Machine-learning estimates for possibly hypothetical materials (not calculations).

ML-r2SCAN+rVV10 run on LaTeBr in Pnma finished: c-axis hole effective mass = 1.0 m_0
ML-r2SCAN+U run on BaZnO3 in Cmcm finished: c-axis hole effective mass = 2.4 m_0
ML-DFT-r2SCAN run on Ag2ZnSiSe4 in R-3c finished: c-axis hole effective mass = 1.3 m_0
ML-r2SCAN+rVV10 run on AcYTe3 in Cmcm finished: c-axis hole effective mass = 0.27 m_0
ML-r2SCAN+rVV10 run on OsOICl in Imm2 finished: c-axis hole effective mass = 8 m_0
ML-r2SCAN+rVV10 run on NaMnScSe3 in Cmcm finished: c-axis hole effective mass = 2.3 m_0
ML-DFT-r2SCAN run on Cd3Ga8CoSe16 in P-42m finished: c-axis hole effective mass = 5 m_0
ML-DFT-r2SCAN run on Na3TaO4 in P4122 finished: c-axis hole effective mass = 16 m_0
ML-r2SCAN+rVV10 run on K3PaTe4 in Cmmm finished: c-axis hole effective mass = 1.0 m_0
ML-r2SCAN+U+rVV10 run on Ag2NiMn2O6 in R-3 finished: c-axis hole effective mass = 2.4 m_0
ML-r2SCAN+rVV10 run on CsTbSn2Br8 in I4/mcm finished: c-axis hole effective mass = 3 m_0
ML-r2SCAN+rVV10 run on Ta3TeBr6Cl in P-31c finished: c-axis hole effective mass = 5 m_0
ML-r2SCAN+rVV10 run on NaAg2F5 in Cmcm finished: c-axis hole effective mass = 2.0 m_0
ML-DFT-r2SCAN run on CaSrPt2O6 in Cmmm finished: c-axis hole effective mass = 0.8 m_0
ML-DFT-r2SCAN run on Cs2AgCuF6 in I4/mmm finished: c-axis hole effective mass = 1.0 m_0
ML-DFT-r2SCAN run on Sr4Sn3GeN8 in Pc finished: c-axis hole effective mass = 2.3 m_0
ML-r2SCAN+rVV10 run on Na4Rb3KH8 in R-3m finished: c-axis hole effective mass = 1.4 m_0
ML-DFT-r2SCAN run on KAsV2O8 in P-3 finished: c-axis hole effective mass = 9 m_0
ML-r2SCAN+U run on Y2ZnF8 in C2/m finished: c-axis hole effective mass = 5 m_0
ML-r2SCAN+rVV10 run on Rb2NbSCl5 in I4mm finished: c-axis hole effective mass = 1.6 m_0
ML-r2SCAN+rVV10 run on Nb3SeS6Cl in P3m1 finished: c-axis hole effective mass = 10 m_0
ML-r2SCAN+rVV10 run on FrCl3 in Pnma finished: c-axis hole effective mass = 5 m_0
ML-r2SCAN+rVV10 run on SiF4 in I4/mmm finished: c-axis hole effective mass = 6 m_0
ML-DFT-r2SCAN run on Ba3BeO4 in R-3c finished: c-axis hole effective mass = 1.8 m_0
ML-DFT-r2SCAN run on VSb(SO3)4 in P21/c finished: c-axis hole effective mass = 9 m_0
ML-r2SCAN+rVV10 run on Cs8P2Se in Immm finished: c-axis hole effective mass = 2.7 m_0
ML-r2SCAN+rVV10 run on BaBAsS4 in Pnma finished: c-axis hole effective mass = 2.7 m_0
ML-r2SCAN+U run on Mg2Mn2Ni3SnO13 in R3 finished: c-axis hole effective mass = 6 m_0
ML-DFT-r2SCAN run on Na3CuO2 in P4_2/mnm finished: c-axis hole effective mass = 12 m_0
ML-r2SCAN+rVV10 run on Sn2SeS in R3m finished: c-axis hole effective mass = 0.21 m_0
ML-r2SCAN+U run on MoO(SeO4) in Pnma finished: c-axis hole effective mass = 4 m_0
ML-DFT-r2SCAN run on LiGe2N3 in Cmc2_1 finished: c-axis hole effective mass = 1.8 m_0